# Estimates from a network trained on simulations for materials that may not exist

crystal  symmetry  case  theory  result
BiGa2ScS6  Pmmn, orthorhombic  300 K  ML-r²SCAN+rVV10  isotopically pure lattice thermal conductivity 2.74 W/(m K)
Cu2MgSiO4  Pmn2_1, orthorhombic  -  ML-r²SCAN+rVV10  mean lattice thermal conductivity with one isotope of each element at 300 K by the Boltzmann equation in r2SCAN 3.8 W/(m K)
Rb2SnGe3As6  Pnma, orthorhombic  temperature: 300  ML-DFT (r2SCAN)  mean lattice thermal conductivity with one isotope of each element at 300 K by the Boltzmann equation in r2SCAN 1.28 W/(m K)
AgAuO2  P21/c  -  ML-DFT (r2SCAN)  mean lattice thermal conductivity with one isotope of each element at 300 K by the Boltzmann equation in r2SCAN 6.6 W/(m K)
CdBeAlSe3  P1, triclinic  300 K  ML-DFT (r2SCAN)  isotopically pure lattice thermal conductivity 5.9 W/(m K)
Ag2In2TeS3  C2, monoclinic  300 K  ML-DFT (r2SCAN)  isotopically pure lattice thermal conductivity 0.67 W/(m K)
C18H12MnN2O4  P-1, triclinic  -  ML-DFT (r2SCAN)  mean lattice thermal conductivity with one isotope of each element at 300 K by the Boltzmann equation in r2SCAN 2.27 W/(m K)
PbYCuSe3  Cmcm, orthorhombic  -  ML-DFT (r2SCAN)  mean lattice thermal conductivity with one isotope of each element at 300 K by the Boltzmann equation in r2SCAN 0.79 W/(m K)